# Neural-network predictions for known or invented materials (not calculations)

Within ML-DFT (r2SCAN), Sc6CoGa2 (P-62m, #189) is found to have a Debye temperature θ_D from the average phonon frequency of 309 K.